Properties predicted by machine learning (not simulated directly).

cubic TiV<sub>14</sub>Ge<sub>4</sub> (Pm-3m, #221)
functional: ML-r²SCAN
largest gap in the phonon spectrum: 2 cm^-1

tetragonal Mg<sub>3</sub>Cd<sub>3</sub>Te<sub>4</sub>Se<sub>2</sub> (P-4m2, #115)
functional: ML-HSE
mass per unit volume: 4.62 g cm⁻³

cubic Y<sub>3</sub>Cu<sub>3</sub>Sb<sub>4</sub> (I-43d, #220), substitutional Mg impurity at the Cu site (Mg<sub>Cu</sub>), growth conditions most conducive to defect formation
functional: ML-r2SCAN with HSE06 band edges
remark: further charges may be stable
formation energy in the -1 charge state with the Fermi level at the valence band maximum: 3.57 eV

B1 LiF(100)/trigonal HfS<sub>2</sub>(0001) heterostructure
functional: ML-r2SCAN+rVV10 with HSE06 band edges
conduction band discontinuity ΔE<sub>c</sub> (positive if higher in LiF): 5.98 eV

orthorhombic LiMgSi<sub>3</sub>As<sub>5</sub> (Pna2<sub>1</sub>, #33), temp. 300 K
functional: ML-r²SCAN
median v<sub>g</sub> of heat-carrying phonons: 2.45 km/s

tetragonal Ta<sub>4</sub>ZrRu<sub>5</sub> (P4/mmm, #123)
functional: ML-r²SCAN
mean ε2 over 800–2500 nm (interband only, no Drude term): 33.3

tetragonal ordered Mg<sub>0.5</sub>Cd<sub>0.5</sub>Te (I-42d, #122)
functional: ML-DD-r2SCANH with spin-orbit coupling
difference between the lowest direct and fundamental band gaps (E<sub>dir</sub> − E<sub>g</sub>) in DD-r2SCANH: 0.000 eV

cubic V<sub>4</sub>Al<sub>5</sub> (I-43m, #217)
functional: ML-r²SCAN
T<sub>Debye</sub>: 571 K

tetragonal TiAl(101) on a hexagonal MgTe(10-10) substrate
functional: ML-r2SCAN+rVV10 with HSE06 band edges
remark: this method failed a lab check
Φ<sub>Bp</sub>: 1.89 eV

B2 HoHg(100)/cubic NaF(100) stack, fit 2
functional: ML-r2SCAN+rVV10
minimum interfacial distance: 2.32 angstrom

monoclinic YHo<sub>3</sub>S<sub>6</sub> (P2<sub>1</sub>/m, #11)
functional: ML-r²SCAN
remark: 4f levels left out
estimated band gap volume deformation potential: 3.17 eV

hexagonal CePt<sub>5</sub> (P6/mmm, #191)
functional: ML-r²SCAN
largest sphere-integrated spin magnetisation: 0.75 μ_B